Surrogate-model predictions

Within ML-predicted r²SCAN+rVV10, cubic InSb(111)B grown on α-Mg3Sb2(10-11) is found to have a work per unit area to separate the interface into two free surfaces of 0.87 J m-2. Within ML-predicted r²SCAN+rVV10, P21/c NdSe2(10-2) on R-3m RbNdSe2(10-14) is found to have a work per unit area to separate the interface into two free surfaces of 0.69 J m-2. Within ML-predicted r²SCAN+rVV10, Fm-3m Pt(100) on I41/amd Zr9S2(001) is found to have a work per unit area to separate the interface into two free surfaces of 6.17 J m-2. trigonal Ag2F(01-11) grown on cubic Ar(110) was studied in ML-predicted r²SCAN+rVV10 (remark: this method failed a lab check: work of separation), where its work per unit area to separate the interface into two free surfaces equals 0.15 J m-2. Within ML-predicted r²SCAN+rVV10, fcc Pt(100) grown on monoclinic MoO2(010) is found to have a work per unit area to separate the interface into two free surfaces of 1.87 J m-2. R-3c Ti2O3(01-12) on R-3m PdCoO2(0001) was studied in ML-predicted r²SCAN+rVV10, where its work per unit area to separate the interface into two free surfaces equals 4.34 J m-2. Within ML-predicted r²SCAN+rVV10, Pm-3m Ba3SnO(110) on I41/a BaMoO4(001) (remark: this method failed a lab check: work of separation) is found to have a work per unit area to separate the interface into two free surfaces of 0.56 J m-2. monoclinic Nb6C5(11-1) grown on rhombohedral Zr3O(10-11) was studied in ML-predicted r²SCAN+rVV10, where its work per unit area to separate the interface into two free surfaces equals 4.02 J m-2. hexagonal WS2(0001) grown on hexagonal GaN(10-10) was studied in ML-predicted r²SCAN+rVV10, where its work per unit area to separate the interface into two free surfaces equals 0.39 J m-2. cubic Ca(110) grown on TaN(10-11) [P-6m2] was studied in ML-predicted r²SCAN+rVV10, where its work per unit area to separate the interface into two free surfaces equals 2.02 J m-2. Li(110) on SrVO3(110) (cubic perovskite structure) was studied in ML-predicted r²SCAN+rVV10 (remark: this method has passed no lab check, and failed one on pairs that react), where its reversible work per unit area to separate the interface into two free surfaces equals 1.77 J m-2. Within ML-predicted r²SCAN+rVV10, P4/nmm TaMoN(001) on Fm-3m PbTe(100) (remark: this method failed a lab check: work of separation) is found to have a work per unit area to separate the interface into two free surfaces of 0.89 J m-2. P21/c As2S3(010) on P63/mmc WS2(0001) was studied in ML-predicted r²SCAN+rVV10, where its work per unit area to separate the interface into two free surfaces equals 0.27 J m-2. orthorhombic HfSi(210) grown on hexagonal Ti(10-11) was studied in ML-predicted r²SCAN+rVV10, where its work per unit area to separate the interface into two free surfaces equals 3.63 J m-2. C15 PrMg2(110) grown on fcc Cu(111) was studied in ML-predicted r²SCAN+rVV10, where its work per unit area to separate the interface into two free surfaces equals 2.56 J m-2. Within ML-predicted r²SCAN+rVV10, cubic ThN(100) grown on orthorhombic NaAlF4(010) (remark: this method failed a lab check: work of separation) is found to have a work per unit area to separate the interface into two free surfaces of 0.85 J m-2. D022 NbGa3(001) grown on trigonal PtSe2(0001) was studied in ML-predicted r²SCAN+rVV10, where its work per unit area to separate the interface into two free surfaces equals 1.18 J m-2. R-3m PtCoO2(0001) on Pnma ThSe2(001) was studied in ML-predicted r²SCAN+rVV10 (remark: this method failed a lab check: work of separation), where its work per unit area to separate the interface into two free surfaces equals 3.35 J m-2. Within ML-predicted r²SCAN+rVV10, rutile CoF2(110) grown on tetragonal SnO2(110) is found to have a work per unit area to separate the interface into two free surfaces of 2.14 J m-2. hexagonal La(0001) grown on rhombohedral Sb(01-15) was studied in ML-predicted r²SCAN+rVV10, where its work per unit area to separate the interface into two free surfaces equals 2.08 J m-2. Within ML-predicted r²SCAN+rVV10, cubic TmMg(100) grown on tetragonal TiAl3(101) is found to have a work per unit area to separate the interface into two free surfaces of 2.84 J m-2. Ni(111) on HfSi(210) (FeB structure) was studied in ML-predicted r²SCAN+rVV10 (remark: this method has passed no lab check, and failed one on pairs that react), where its reversible work per unit area to separate the interface into two free surfaces equals 3.97 J m-2. cubic TiIr3(100) grown on hexagonal Ru(10-10) was studied in ML-predicted r²SCAN+rVV10, where its work per unit area to separate the interface into two free surfaces equals 5.93 J m-2. monoclinic CoGe(110) grown on tetragonal TiAl(101) was studied in ML-predicted r²SCAN+rVV10, where its work per unit area to separate the interface into two free surfaces equals 3.95 J m-2.